Surrogate-model predictions

Formula  Space group  Case  Theory  Remark  Result
beta-Ga2O3  C2/m  N_O-Sc_Ga pair  ML-predicted HSE06  shallow levels aren't counted  ε(0/-1) referenced to the valence band edge 2.42 eV
wurtzite GaN  -  one Ga atom in an interstitial position as a nearest neighbour of one Be atom in an interstitial position  ML-estimated HSE06  -  E_B (neutral) 0.7 eV
4H-SiC  P63mc  Se_Si-N_i pair  ML-estimated HSE06  -  binding energy with the Fermi level at the valence band's top -0.88 eV
diamond cubic Si  -  W occupying one Si site immediately neighbouring one Sb atom in place of a host Si atom  estimated HSE06  shallow levels aren't counted  ε(+2/+1) − E_V 0.29 eV
diamond  -  S substituting for C next to a Co_i interstitial  estimated HSE06  shallow levels aren't counted  transition level above valence band (+3/+2) 0.64 eV
wurtzite ZnO  -  Ni_i defect next to Mg substituting for Zn  ML-predicted HSE06  -  binding energy with the Fermi level at the conduction band's bottom 0.03 eV
molybdenite (MoS2)  P63/mmc  I_S-Cl_i pair  ML-estimated HSE06  -  equilibrium binding energy at the valence band's top -0.43 eV
alpha-quartz SiO2  P3221  Be on Si's site next to S on O's site  estimated HSE06  -  energy released by the reaction Be_Si(-1) + S_O(0) → Be_Si–S_O(-1) 2.33 eV
monoclinic HfO2  P21/c  As_Hf-C_O complex  ML-predicted HSE06  shallow levels aren't counted  transition level above valence band (+5/+3) 2.06 eV
cubic BN  -  complex of lanthanum at a boron site and tin on the boron site  surrogate HSE06  shallow levels aren't counted  thermodynamic +2/+1 level above the valence band 0.61 eV
wurtzite AlN  -  single Cd atom replacing Al with the N monovacancy as its nearest neighbour  ML-estimated HSE06  -  binding energy of the 0 complex 1.9 eV
rhombohedral LaAlO3  R-3c  As_La-Fe_La complex  ML-HSE06  -  charge-conserving binding energy for As_La(+2) + Fe_La(0) → As_La–Fe_La(+2) 0.39 eV
germanium  -  W in interstitial configuration in charge state +3  ML-HSE06  -  hopping barrier for long-range diffusion 1.5 eV
corundum (Al2O3)  -  S on the O sublattice and substitutional La on the Al site side by side  ML-estimated HSE06  shallow levels aren't counted  (+1/0) level measured from the valence band maximum 2.14 eV
TiN  Fm-3m  indium hopping via vacancies, rock-salt, on N's site, paired with a vacancy of N  surrogate r2SCAN  -  kinetic barrier to long-range diffusion 3.84 eV
wurtzite BeO  P63mc  nitrogen substituting for oxygen paired with a Re_Be substitution  ML-estimated HSE06  -  binding energy (positive if they attract) (N_O(-1) + Re_Be(-1) → N_O–Re_Be(-2)) -0.01 eV
monoclinic ZrO2  P21/c  scandium in place of one zirconium atom beside a beryllium atom occupying a zirconium site  estimated HSE06  shallow levels aren't counted  +1/0 ionization level above the VBM 0.72 eV
bixbyite Y2O3  -  Ga_Y-V_O pair  ML-predicted HSE06  shallow levels aren't counted  transition level above valence band (+1/0) 3.82 eV
zinc-blende InP  -  complex of a beryllium atom occupying an indium site and a sodium interstitial  surrogate HSE06  -  binding energy for all-neutral constituents 1.74 eV
hexagonal La2O3  -  Ba on La's site next to Zn on La's site  ML-estimated HSE06  -  complex binding energy for total charge -2 0.17 eV
cubic Sc2O3  -  Na_i defect and Zn on the Sc sublattice side by side  ML-HSE06  -  binding energy (positive if they attract) (Zn_Sc(0) + Na_i(+1) → Zn_Sc–Na_i(+1)) 0.55 eV
Hf0.5Zr0.5O2 in hafnia's polar orthorhombic form, with Hf and Zr in alternate (001) planes  -  nearest-neighbor pair of Si in place of one Zr atom and a Na atom occupying a Zr site  estimated HSE06  -  binding energy (positive if they attract) (Fermi level at the host's own trapped hole's level) 0.35 eV
zinc-blende GaP  -  Cl on P's site next to O on P's site  ML-estimated HSE06  shallow levels aren't counted  +1/0 level relative to the VBM 1.74 eV
ZnTe  F-43m  silicon hopping via vacancies, zinc-blende, on Zn's site, paired with a vacancy of Zn, charge -2  estimated r2SCAN  -  migration barrier 1.65 eV
WSe2  -  Sn interstitial [0], bulk 2H  ML-HSE06  -  rate-limiting migration barrier 1.11 eV